Estimated by a model fitted to DFT

- 4H-SiC, vanadium dopant on a carbon site next to a germanium dopant on a silicon site: ML-hybrid DFT (HSE06) (remark: shallow levels aren't counted) (0/−1) defect level below the bottom of the conduction band 0.45 eV